None of the values below was calculated or measured; each is a machine-learned estimate of what the named method would yield. Some random noise has been added.

Our surrogate HSE06 estimate of the total binding energy (energy released on assembling the neutral cluster from isolated neutral defects) for a single SiZnV defect in germanium is about 0.80 eV.
Surrogate HSE06 predicts the complex binding energy (sum of the two neutral formation energies minus that of the neutral pair) for the first-neighbour pair formed by Ca substituting for Ge and one Ru atom in place of a host Ge atom in Ge to be about 1.5 eV.
As for germanium containing Pt at an interstitial site attached to the BV cluster (remark: all defects neutral), the incremental interstitial binding energy with surrogate HSE06 comes out at 4.3 eV.
The entry for the first-neighbour pair formed by one Al atom in an interstitial position and an extra Al atom between lattice sites in Si (remark: all defects neutral) records the surrogate HSE06 binding energy as about 0.9 eV.
Entry for germanium with an extra O atom between lattice sites sitting right next to the C interstitial: surrogate HSE06 binding energy (neutral pair relative to its separate neutral parts, positive if bound) = 0.8 eV.
